Fe1 Ga2 Mn1 S8 Sn2 (space group #2) / ML-r2SCAN+U (remark: without LO-TO splitting) / highest zone-center phonon frequency: 357 cm⁻¹
Fr1 O8 Se2 Tl1 (space group #148) / ML-r²SCAN (remark: without LO-TO splitting) / highest zone-center phonon frequency: 926 cm⁻¹
Au1 In2 Sr1 (space group #63) / ML-r²SCAN (remark: without LO-TO splitting) / highest zone-center phonon frequency: 145 cm⁻¹
Ca2 H4 Mg1 O5 (space group #1) / ML-r2SCAN+D4 (remark: without LO-TO splitting) / highest zone-center phonon frequency: 3682 cm⁻¹
Ag2 Li1 S3 Sb1 Se1 (space group #167) / ML-r2SCAN+rVV10 (remark: without LO-TO splitting) / highest zone-center phonon frequency: 381 cm⁻¹
CaNbO4 (space group I41/amd) / ML-r²SCAN (remark: without LO-TO splitting) / highest zone-center phonon frequency: 942 cm⁻¹
Al2 O6 Rb1 Ta1 (space group #88) / ML-HSE (remark: without LO-TO splitting) / highest zone-center phonon frequency: 1011 cm⁻¹
Bi2 Ca1 Te4 (space group #166) / ML-r2SCAN+rVV10 (remark: without LO-TO splitting) / highest zone-center phonon frequency: 197 cm⁻¹
Nd2 Sn1 Te5 (space group #55) / ML-r²SCAN (remark: without LO-TO splitting) / highest zone-center phonon frequency: 159 cm⁻¹
Al5 O18 P1 Si4 (space group #168) / ML-r2SCANh (remark: without LO-TO splitting) / highest zone-center phonon frequency: 1234 cm⁻¹
LiMg7V15PO32 (space group P-1) / ML-r2SCAN+U (remark: without LO-TO splitting) / highest zone-center phonon frequency: 734 cm⁻¹
Li2 Mg1 O8 P2 Ra1 (space group #147) / ML-r²SCAN (remark: without LO-TO splitting) / highest zone-center phonon frequency: 1104 cm⁻¹
O3 Te1 Zn1 (space group #62) / ML-r2SCANh (remark: without LO-TO splitting) / highest zone-center phonon frequency: 733 cm⁻¹
AlSn3W4O16 (space group P-1) / ML-r2SCAN+rVV10 (remark: without LO-TO splitting) / highest zone-center phonon frequency: 948 cm⁻¹
Ba2BN2F (space group Pnma) / ML-r²SCAN (remark: without LO-TO splitting) / highest zone-center phonon frequency: 1734 cm⁻¹
S6 Sc1 Ta2 (space group #12) / ML-r²SCAN (remark: without LO-TO splitting) / highest zone-center phonon frequency: 375 cm⁻¹